Neural-network predictions for materials that may not exist (not first-principles results)

We ran ML-DFT (r2SCAN) on Bi7Ta3S18 (space group P1) and found that its largest clamped film e31f is 0.9 C/m².